Values estimated by a neural network for possibly hypothetical materials (not first-principles results):

Ti₁₁Be₃In₂Fe₇Co (P3m1) / ML-DFT (r2SCAN) / plasma frequency ωp 2.10 eV
YTh2Nb3O8 (I4/mmm), (001) surface / ML-DFT (r2SCAN) / E_vac − EF 2.47 eV
La₃Ac₂Cs₄ (P2₁/c) / ML-r2SCAN+rVV10 / elastic shear modulus 6.2 GPa
TlUBr₆ (Cmce) / ML-r2SCAN+rVV10 / hole effective mass mp* 5.1 mₑ
YIn₆Ga₃Bi₂Se₁₈ (P2₁/m) / ML-r2SCAN+rVV10 / estimated Eg 1.37 eV
Hf₄PdAs(100) surface (P4/mcc) / ML-DFT (r2SCAN) / E_vac − EF 3.94 eV
amorphous Al67Si27Sc6 oxide / an ML model of a learned potential / ρ 2.76 g/cc
I4/mmm Dy2O2Te(103) on P63mc ZnO(11-20) / ML-r2SCAN+rVV10 with HSE06 band edges (remark: 4f levels left out) / valence-band edge of Dy₂O₂Te above that of ZnO 2.13 eV
InGaS₂Cl₂ (P2₁) / ML-hybrid DFT (HSE06) / estimated Eg 3.73 eV
iron (P6₃/mmc), Ti as a dilute alloying solute / ML-DFT (r2SCAN) / solution energy referenced to the solute's elemental chemical potential -0.54 eV
La₂SnO₄ (P2₁) / ML-r2SCAN+U, with PBEsol+U's ε∞ / ε(0) 20.5
Ag6SnWS8 (F-43m), interstitial H, in the growth that favours it most / ML-r2SCAN with HSE06 band edges (remark: further charges may be stable) / ΔHf (EF = E_VBM + Eg/2) 1.32 eV
CaMg₄Te₅ (I-4), Li replacing Ca (Li_Ca), in the growth regime where the defect forms most readily / ML-r2SCAN+rVV10 with HSE06 band edges (remark: further charges may be stable) / ΔHf (EF = E_VBM + Eg/2) 0.07 eV
Rb₃Mg₂H₇ (I4/mmm) / ML-DFT (r2SCAN) / electron band mass 0.55 mₑ
La₂Sc₃Al₃ (P-3) / ML-DFT (r2SCAN) / elastic shear modulus 31.2 GPa
RhGa3Se5 (Pm), neutral Rh vacancy, Rh-rich / ML-r2SCAN+rVV10 / energy of formation 1.08 eV